Machine-learning estimates, not calculations

{"formula": "film of CoB(210) on V6Si5(011)", "xc": "ML-estimated r2SCAN+rVV10", "work of separation [J m-2]": 3.96}
{"formula": "film of K2MgH4(001) on InGaN2(100) [wurtzite (11-20)]", "xc": "ML-estimated r2SCAN+rVV10", "work of separation [J m-2]": 1.22}
{"formula": "film of ZrC(100) on HfMo2(100)", "xc": "ML-estimated r2SCAN+rVV10", "work of separation [J m-2]": 3.59}
{"formula": "film of AgScSe2(0001) on InGaO3(0001)", "xc": "ML-estimated r2SCAN+rVV10", "work of separation [J m-2]": 0.72}
{"formula": "film of Pd2Ge(10-10) on NbAs2(20-1)", "xc": "ML-estimated r2SCAN+rVV10", "work of separation [J m-2]": 2.37}
{"formula": "film of Zr(10-11) on ZnF2(100)", "xc": "ML-estimated r2SCAN+rVV10", "remark": "this method failed a lab check: work of separation", "work of separation [J m-2]": 3.24}
{"formula": "film of Cu(100) on CdCN2(01-12)", "xc": "ML-estimated r2SCAN+rVV10", "remark": "this method failed a lab check: work of separation", "work of separation [J m-2]": 1.06}
{"formula": "film of BaBiO3(10-1) on SrBi2O4(100)", "xc": "ML-estimated r2SCAN+rVV10", "work of separation [J m-2]": 0.52}
{"formula": "film of PtSe2(0001) on TaNi2(112)", "xc": "ML-estimated r2SCAN+rVV10", "work of separation [J m-2]": 2.21}
{"formula": "film of MoB(001) on TiAl3(001)", "xc": "ML-estimated r2SCAN+rVV10", "work of separation [J m-2]": 4.25}
{"formula": "film of TaIr3(111) on Cu(100)", "xc": "ML-estimated r2SCAN+rVV10", "work of separation [J m-2]": 4.03}
{"formula": "film of HfN(100) on tetragonal ZrO2(001)", "xc": "ML-estimated r2SCAN+rVV10", "remark": "this method failed a lab check: work of separation", "work of separation [J m-2]": 2.04}
{"formula": "film of NbAs(001) on Na2Te(110)", "xc": "ML-estimated r2SCAN+rVV10", "remark": "this method failed a lab check: work of separation", "work of separation [J m-2]": 1.13}
{"formula": "Fd-3m ZrW2(110) on Fm-3m Rb2Te(110)", "xc": "ML-estimated r2SCAN+rVV10", "remark": "this method failed a lab check: work of separation", "work of separation [J m-2]": 1.01}
{"formula": "I4/m Ti5Se4(100) on R-3m NiBr2(0001)", "xc": "ML-estimated r2SCAN+rVV10", "remark": "this method failed a lab check: work of separation", "work of separation [J m-2]": 0.26}
{"formula": "film of MgCu2(111) on Ti2O3(01-12)", "xc": "ML-estimated r2SCAN+rVV10", "work of separation [J m-2]": 1.54}
{"formula": "film of BaMoO4(001) on ZnSe(100)", "xc": "ML-estimated r2SCAN+rVV10", "work of separation [J m-2]": 0.72}
{"formula": "film of TaB(001) on PtO2(010)", "xc": "ML-estimated r2SCAN+rVV10", "remark": "this method failed a lab check: work of separation", "work of separation [J m-2]": 5.67}
{"formula": "Pd(001) deposited on Ti-terminated PbTiO3(100) (tetragonal perovskite type)", "xc": "ML-estimated r2SCAN+rVV10", "remark": "this method failed a lab check: a work of adhesion's change between two substrates", "work of separation [J m-2]": 1.4}
{"formula": "film of YNi2(100) on Ni(110)", "xc": "ML-estimated r2SCAN+rVV10", "work of separation [J m-2]": 3.87}
{"formula": "film of Ta(110) on Pd2Si(10-10)", "xc": "ML-estimated r2SCAN+rVV10", "work of separation [J m-2]": 4.29}
{"formula": "film of AgInSe2(101) on cubic CdSe(110)", "xc": "ML-estimated r2SCAN+rVV10", "work of separation [J m-2]": 0.38}
{"formula": "R-3m NaLuS2(10-14) on F-43m AlP(110)", "xc": "ML-estimated r2SCAN+rVV10", "work of separation [J m-2]": 0.86}
{"formula": "film of Pt(100) on CuAu3(110)", "xc": "ML-estimated r2SCAN+rVV10", "work of separation [J m-2]": 3.52}